Machine-learning estimates, not calculations

PrCd(111) (Pm-3m) deposited on RuAs2(010) (Pnnm) by ML-r²SCAN+rVV10 (remark: this method failed a lab check: work of separation) → work of separation 2.8 J/m²
YSi(111) (Cmcm) deposited on LaInO3(100) (Pnma) by ML-r²SCAN+rVV10 (remark: this method failed a lab check: work of separation) → work of separation 2 J/m²